ML estimates:

With ML-HSE, we obtain for cubic Zn4Te3O (space group P-43m) a formation energy of -0.61 eV per atom.

With ML-r²SCAN, we obtain for monoclinic CrNiSi2 (space group P21) a formation energy of -0.29 eV per atom.

Calculations on CuHg5 (space group Amm2) with ML-r²SCAN yield a formation energy of 0.08 eV per atom.

Calculations on ZnMn4O5 (space group P63mc) with ML-r2SCAN+U yield a formation energy of -1.90 eV per atom.